Within ML-r2SCAN+rVV10, a (01-18)-oriented surface of RaSrNCl (R-3m) is found to have an IP of 2.49 eV.

Within ML-DFT (r2SCAN), a (011)-oriented surface of La$_{5}$Al$_{3}$Ti$_{3}$O$_{18}$ (lanthanum aluminum titanium oxide) (P-1) is found to have an IP of 6.31 eV.

A (111)-oriented surface of diammonium hexachloroplatinate (Fm-3m) was studied in ML-r2SCAN+rVV10, where its IP equals 6.86 eV.

Within ML-DFT (r2SCAN), the (100) surface of Ca2GeS4 (Pnma) is found to have an IP of 6.19 eV.

A (110)-oriented surface of Li$_{5}$AuO$_{4}$ (lithium gold oxide) (C2/m) was studied in ML-r2SCAN+U, where its IP equals 4.81 eV.

A (102)-oriented surface of La$_{5}$YTaAgO$_{12}$ (Pc) was studied in ML-DFT (r2SCAN), where its IP equals 4.71 eV.

A (001)-oriented surface of CsLuCdTe$_{3}$ (cesium lutetium cadmium telluride) (P1) was studied in ML-DFT (r2SCAN), where its IP equals 2.91 eV.

A (111)-oriented surface of Pb$_{3}$Si$_{2}$Te$_{2}$O$_{12}$ (Cc) was studied in ML-DFT (r2SCAN), where its IP equals 6.08 eV.